Surrogate-model predictions

With ML-predicted HSE06, we obtain for a pair made of B on the Hf site and an O vacancy defect in hafnia (Pca21, orthorhombic) an E_b for (B_Hf–v_O)²⁻ from B_Hf²⁻ + v_O⁰ (energy released on pairing) of 0.82 eV.